Neural-network predictions for real and hypothetical materials (not simulated directly)

Y9NbP4O26 [Cmcm]; ML-r2SCAN and HSE06; ion-clamped dielectric constant 3.41
AgAlS2 [No. 5]; ML-r2SCAN meta-GGA; ion-clamped dielectric constant 5.28
Ba6Sr4Mg5Sb5As5 [No. 8]; ML-r2SCAN and r2SCAN+rVV10; ion-clamped dielectric constant 8.7
Tm2S3 [No. 62]; ML-r2SCAN meta-GGA; clamped-ion permittivity ε∞ computed with the r2SCAN functional 7.27
SeS2 [No. 5]; ML-HSE06 hybrid DFT; ion-clamped dielectric constant 5.67
Ta2NbBi9O21 [No. 63]; ML-HSE06 hybrid DFT; ion-clamped dielectric constant 5.67
HCaCoO4 [No. 11]; ML-HSE06 hybrid DFT; ion-clamped dielectric constant 4.11
LaPd2VO6 [No. 80]; ML-r2SCAN meta-GGA; clamped-ion permittivity ε∞ computed with the r2SCAN functional 7.29
Mn2SbO2(PO4) [No. 62]; ML-HSE06 hybrid DFT; ion-clamped dielectric constant 3.35
Mg2Si34C33 [No. 147]; ML-HSE06 hybrid DFT; ion-clamped dielectric constant 6.90
C6H4MoN6O8Zn2 [No. 121]; ML-r2SCAN meta-GGA; clamped-ion permittivity ε∞ computed with the r2SCAN functional 2.64
KSrScSi2O7 [No. 14]; ML-r2SCAN meta-GGA; clamped-ion permittivity ε∞ computed with the r2SCAN functional 2.98
TiTa2O7 [C2/m]; ML-HSE06 hybrid DFT; ion-clamped dielectric constant 4.64
NiCrO4 [No. 141]; ML-HSE06 hybrid DFT; ion-clamped dielectric constant 4.72
ScGaSb2O8 [No. 14]; ML-r2SCAN meta-GGA; clamped-ion permittivity ε∞ computed with the r2SCAN functional 4.17
SrZr(AsO4)2 [No. 164]; ML-r2SCAN meta-GGA; clamped-ion permittivity ε∞ computed with the r2SCAN functional 3.12
Na2V(SO4)F3 [No. 2]; ML-HSE06 hybrid DFT; ion-clamped dielectric constant 2.30
Pr(HPO3)(H2PO2)·2H2O [No. 19]; ML-HSE06 hybrid DFT; ion-clamped dielectric constant 2.50
Ra6Hf3Si3B4O24 [No. 189]; ML-r2SCAN meta-GGA; clamped-ion permittivity ε∞ computed with the r2SCAN functional 3.32
PtSi3P4 [No. 121]; ML-r2SCAN meta-GGA; ion-clamped dielectric constant 17.1
Si7C [No. 215]; ML-HSE06 hybrid DFT; ion-clamped dielectric constant 11.1
Mg2Zr3O8 [P63mc]; ML-HSE06 hybrid DFT; ion-clamped dielectric constant 3.64
Sc4Cu4Te3Se3SO [No. 2]; ML-r2SCAN meta-GGA; ion-clamped dielectric constant 11.2
Li9NiCo5Si5O20 [Pc]; ML-r2SCAN+U and HSE06; ion-clamped dielectric constant 2.91
CaMg5Se6 [C2/m]; ML-r2SCAN and PBEsol+U; ion-clamped dielectric constant 6.20
Pb2BeSi2O7 [No. 113]; ML-r2SCAN meta-GGA; ion-clamped dielectric constant 3.81
CdScGaSe4 [Imma]; ML-r2SCAN meta-GGA; ion-clamped dielectric constant 8.5
Ge2BrClF6 [C2221]; ML-r2SCAN+rVV10 and HSE06; ion-clamped dielectric constant 2.19
Sr4Mo4O11 [Pba2]; ML-r2SCANh; ion-clamped dielectric constant 6.82
GdI3 [No. 31]; ML-HSE06 hybrid DFT; ion-clamped dielectric constant 4.30
Ba6TaMn4NbO18 [No. 164]; ML-HSE06 hybrid DFT; ion-clamped dielectric constant 5.85
CsLaSi(CN2)4 [No. 2]; ML-r2SCAN meta-GGA; ion-clamped dielectric constant 3.13